Predictions of a model fitted to DFT for real and hypothetical materials:

With ML-DFT (r2SCAN), we obtain for rhombohedral Ca2Mn6Ga3Ge4C6(01-12) (R-3m, rhombohedral) a tensile surface stress averaged over directions of 0.7 N/m. With ML-r²SCAN+U, we obtain for monoclinic SmRh3O6(100) (C2/m, monoclinic) a tensile surface stress averaged over directions of -0.5 N/m. Calculations on the (11-1) surface of MgP2 (C2/c) with ML-DFT (r2SCAN) yield a tensile surface stress averaged over directions of 0.4 N/m. With ML-r²SCAN+rVV10, we obtain for rhombohedral KGdS2(10-14) (R-3m, rhombohedral) a tensile surface stress averaged over directions of 0.6 N/m.